Compound; Space group; Theory; Static dielectric constant κ
Al6Ca2O11; P42/mnm; ML-r²SCAN; 11.1